Estimated by a model fitted to DFT

ML-estimated r2SCAN+rVV10 gives a ZrSi2-type HfGe2(021)/tetragonal Ba2ZrO4(110) junction (remark: this method failed a lab check: work of separation) a work of separation of 1.02 J/m2.

ML-estimated r2SCAN+rVV10 predicts that a rhombohedral Y2C(0001)/tetragonal Cu2HgGeS4(110) junction (remark: this method failed a lab check: work of separation) has a work of separation of 3.25 J/m2.